Within ML-r2SCAN, Sr2MgIr2 (space group Fdd2) is found to have a resistivity–mean free path product (ρλ) of 31.1 ×10⁻¹⁶ Ω m².
MgGe21Bi16 (space group Cmmm) was studied in ML-r2SCAN+rVV10, where its resistivity–mean free path product (ρλ) equals 52.6 ×10⁻¹⁶ Ω m².
Within ML-r2SCAN, VNiPdGa (space group I-4m2) is found to have a resistivity–mean free path product (ρλ) of 20.6 ×10⁻¹⁶ Ω m².
Within ML-r2SCAN+rVV10, BaNiLa (space group C2/m) is found to have a resistivity–mean free path product (ρλ) of 28.5 ×10⁻¹⁶ Ω m².
CaCoIrP2 (space group I-4m2) was studied in ML-r2SCAN, where its resistivity–mean free path product (ρλ) equals 21.5 ×10⁻¹⁶ Ω m².
YSi6Ge4 (space group P-3m1) was studied in ML-r2SCAN, where its resistivity–mean free path product (ρλ) equals 55.5 ×10⁻¹⁶ Ω m².
Within ML-r2SCAN, Ba4SnInAl5 (space group P-6m2) is found to have a resistivity–mean free path product (ρλ) of 42.5 ×10⁻¹⁶ Ω m².
Within ML-r2SCAN, CaCoRhAs2 (space group I-4m2) is found to have a resistivity–mean free path product (ρλ) of 22.9 ×10⁻¹⁶ Ω m².
La4Co3Cu (space group Pmm2) was studied in ML-r2SCAN, where its resistivity–mean free path product (ρλ) equals 32.4 ×10⁻¹⁶ Ω m².
MnFe5Ni6 (space group Cmmm) was studied in ML-r2SCAN, where its resistivity–mean free path product (ρλ) equals 9.1 ×10⁻¹⁶ Ω m².
Within ML-r2SCAN, LaYbCoPt8Au (space group F-43m) is found to have a resistivity–mean free path product (ρλ) of 15.1 ×10⁻¹⁶ Ω m².
Within ML-r2SCAN, Zr2MgN (space group R-3m) is found to have a resistivity–mean free path product (ρλ) of 16.2 ×10⁻¹⁶ Ω m².